This document contains no calculations or measurements, only machine-learned estimates of what each named method would give. Some random noise has been added.

Based on surrogate r2SCAN+rVV10, the relaxed separation energy per unit area for the Ag(001)/NbSi2(11-21) (C40 structure) boundary decorated with C at 1/2 monolayer coverage (remark: this method has passed no lab check, and failed one on pairs that react) is estimated at 1.9 J/m².
With the surrogate HSE06 functional, the pair binding energy (energy of the isolated neutral defects minus that of the neutral pair) for fluorite CaF2 containing the Si-on-F substitution and the Te_F substitutional defect as nearest neighbours works out to 2.1 eV.
For reference, the surrogate r2SCAN interface segregation energy (lowest-energy interface site minus semiconductor bulk site) for C on a host lattice site at the interface that Si(110) forms with WGe2 (MoSi2 type) (remark: an idealized interface) is about -0.5 eV.
Within the surrogate HSE06 approximation, the defect-pair binding energy for C on the O sublattice immediately neighbouring the Hf_i defect in SrTiO3 (remark: all defects neutral) takes the value about 4.33 eV.
At the surrogate HSE06 level, the trapping energy (energy released when the neutral cluster binds one more neutral interstitial) for the vacancy-centred Si2V cluster in Ge with Ru at an interstitial site attached is 4.59 eV.
Turning to the first-neighbour pair formed by Ca on the Si sublattice and Ba occupying one Si site in SiGe, the surrogate HSE06 binding energy (neutral pair relative to its separate neutral parts, positive if bound) amounts to 1.4 eV.
The surrogate r2SCAN+rVV10 prediction for the relaxed work of separation of Al(001) in contact with polar orthorhombic hafnia-type ZrO2(100) across an interface containing O at a coverage of 3/4 ML (remark: this method failed a lab check: a work of adhesion's change between two substrates) is 1.8 J/m2.
Next is As on the O sublattice in the first coordination shell of substitutional N on the O site in bixbyite Sc2O3, where surrogate HSE06 puts the binding energy (drop in energy from two distant neutral defects to one neutral pair) at 0.8 eV.
For In occupying one Si site at the boundary between Si(111) and a film of Au (remark: an idealized interface), the segregation energy (minimum dopant energy over interface sites minus its energy within the semiconductor) at the surrogate r2SCAN level of theory is -2.32 eV.
Density functional theory with surrogate r2SCAN puts the segregation energy per dopant atom for the Mn_i defect where ErSb (rock salt) meets Si(110) (remark: an idealized interface) at -1.8 eV.
Based on surrogate r2SCAN, the separation energy per unit area (after relaxation, impurity kept on the side that minimizes the energy) for Pt3Sn(111) bonded to V-ended aluminium diboride-type VB2(0001) with 1.4e15 atoms/cm² of B in between (remark: not checked against measurements) is estimated at 3.4 J/m².
The surrogate HSE06 value of the neutral complex binding energy for substitutional Sc on the Si site next to the P_Ge substitutional defect in SiGe (F-43m) is 1.95 eV.
We report the surrogate r2SCAN segregation energy (negative when the best interface site is more stable than a site inside the semiconductor) for an extra Ni atom between lattice sites placed at the Y2In-on-Si(001) interface (remark: an idealized interface) as about -1.12 eV.
Surrogate HSE06 | an extra vanadium atom between lattice sites and Sn at a site normally held by Al in adjacent positions in the rhombohedral LaAlO3 lattice | defect-pair binding energy (all species neutral, positive for attraction) | about 0.1 eV
We report the surrogate r2SCAN bulk-to-interface segregation energy for the amorphous In0.9P0.1O1.6/Si(001) heterointerface hosting F at an interstitial site (remark: an idealized interface; a learned potential made the glass) as -2.66 eV.
We report the surrogate r2SCAN relaxed film-substrate work of separation for the Pd(111)/ZnO(10-10) (wurtzite structure) junction incorporating Mn at an areal density of 13.9 nm^-2 (remark: not checked against measurements) as 2.4 J/m2.
In surrogate HSE06, the defect-pair binding energy associated with C at an interstitial site immediately neighbouring interstitial Ni in SiGe (remark: all defects neutral) is 1.3 eV.
System: the H interstitial sitting between the RuO2 (rutile type) film and the Si(110) surface (remark: an idealized interface); functional: surrogate r2SCAN; segregation energy (dopant energy at the best interface site minus that inside the semiconductor): about -0.5 eV.
